Estimates from a network trained on simulations for materials that may not exist (not simulated directly)

When the Cl_O defect in La3ScO6 (Ia-3, no. 206) (under the most favorable growth conditions for the defect) is calculated with ML-r2SCAN with HSE06 band edges (remark: further charges may be stable), the formation energy in the +1 charge state with the Fermi level at the valence band maximum is -2.3 eV.